Estimates for ideal, clean interfaces

| crystal | theory | remark | work of separation [J/m²] |
|---|---|---|---|
| I41md NbP(001) on Fm-3m Al(100) | surrogate r2SCAN+rVV10 | - | 3.52 |
| I4/mmm NbPd3(101) on Imm2 Cu2GeTe3(010) | surrogate r2SCAN+rVV10 | - | 2.6 |
| MoO2 (100) (tugarinovite structure) covered by Na (110) | surrogate r2SCAN+rVV10 | this method has passed no lab check, and failed one on pairs that react | 1.35 |
| Pt2Ge3 (100) [Pnma] on TlCl (110) [Pm-3m] | surrogate r2SCAN+rVV10 | this method failed a lab check: work of separation | 0.89 |
| TaSb2 (001) [C2/m] on NbN (100) [Fm-3m] | surrogate r2SCAN+rVV10 | - | 2.22 |
| SrSi6N8 (100) [Imm2] on Na4OI2 (001) [I4/mmm] | surrogate r2SCAN+rVV10 | - | 0.54 |
| YH2 (110) [Fm-3m] on Ti (0001) [P6_3/mmc] | surrogate r2SCAN+rVV10 | - | 2.4 |
| ZnSe (110) [F-43m] on Rb2O (110) [Fm-3m] | surrogate r2SCAN+rVV10 | - | 0.42 |
| Ta(110) on TiC(001) (rock salt structure) | surrogate r2SCAN+rVV10 | this method has passed no lab check, and failed one on pairs that react | 4.17 |
| MoGe2 (001) [Pnma] on NaYS2 (0001) [R-3m] | surrogate r2SCAN+rVV10 | this method failed a lab check: work of separation | 0.49 |
| CoAl (110) [Pm-3m] on MoO3 (100) [Pnma] | surrogate r2SCAN+rVV10 | this method failed a lab check: work of separation | 1.6 |
| I4/mmm MoSi2(110) on R3m BaTiO3(11-20) | surrogate r2SCAN+rVV10 | this method failed a lab check: work of separation | 1.33 |
| TaC (100) [Fm-3m] on Cu2SnTe3 (010) [Imm2] | surrogate r2SCAN+rVV10 | - | 0.88 |
| HfSiS (001) [P4/nmm] on GaF3 (0001) [R-3c] | surrogate r2SCAN+rVV10 | this method failed a lab check: work of separation | 0.58 |
| VRh3 (100) [Pm-3m] on LaCuO3 (01-12) [R-3c] | surrogate r2SCAN+rVV10 | - | 5.72 |
| V(110) on InTaO4(−111) (wolframite structure) | surrogate r2SCAN+rVV10 | this method failed a lab check: a work of adhesion's change between two substrates | 3.05 |
| Os (0001) [P6_3/mmc] on YB4 (100) [P4/mbm] | surrogate r2SCAN+rVV10 | - | 3.17 |
| Pnma ZrGe(001) on R-3c Al2O3(11-23) | surrogate r2SCAN+rVV10 | this method failed a lab check: work of separation | 1.35 |
| KNdTe2 (10-14) [R-3m] on TeO2 (101) [P4_12_12] | surrogate r2SCAN+rVV10 | - | 0.83 |
| WC (10-10) [P-6m2] on CsGeI3 (11-20) [R3m] | surrogate r2SCAN+rVV10 | this method failed a lab check: work of separation | 0.43 |
| Pnma HfSi(210) on I-42d CuBS2(101) | surrogate r2SCAN+rVV10 | this method failed a lab check: work of separation | 1.91 |
| P63/mmc Hf2S(0001) on P21/c Bi2O3(010) | surrogate r2SCAN+rVV10 | this method failed a lab check: work of separation | 2.85 |
| Pa (110) [I4/mmm] on CuMnAs (100) [P4/nmm] | surrogate r2SCAN+rVV10 | - | 3.05 |
| TeO3 (01-12) [R-3c] on ZnS (110) [F-43m] | surrogate r2SCAN+rVV10 | - | 1.45 |
| LaSn3 (111) [Pm-3m] on SrMg (111) [Pm-3m] | surrogate r2SCAN+rVV10 | - | 1.43 |
| Zr (0001) [P6_3/mmc] on Fe3O4 (110) [Fd-3m] | surrogate r2SCAN+rVV10 | - | 3.85 |
| V3B4 (001) [Immm] on TbHg (110) [Pm-3m] | surrogate r2SCAN+rVV10 | - | 3.23 |
| W (100) [Im-3m] on Ni3C (10-14) [R-3c] | surrogate r2SCAN+rVV10 | - | 5.6 |
| TiIr3 (100) [Pm-3m] on Pd3S (001) [Cmcm] | surrogate r2SCAN+rVV10 | - | 4.13 |
| BeF2 (10-10) [P3_121] on ScAlO3 (100) [Pnma] | surrogate r2SCAN+rVV10 | - | 1.83 |
| Pt (110) [Fm-3m] on AgGaS2 (101) [I-42d] | surrogate r2SCAN+rVV10 | this method failed a lab check: work of separation | 2.21 |
| PrB6 (111) [Pm-3m] on LuRh2 (111) [Fd-3m] | surrogate r2SCAN+rVV10 | - | 3.3 |